Estimated by a model fitted to DFT

crystal, method, work of separation (WoS) [J/m^2]
1:2 ordered perovskite Ba3MgNb2O9 (0001)/rhombohedral CuRhO2 (11-20) stack, ML-estimated r2SCAN+rVV10, 1.67
monoclinic Cu2SnS3 (010)/monoclinic Sr2B2O5 (001) stack, ML-estimated r2SCAN+rVV10, 1.05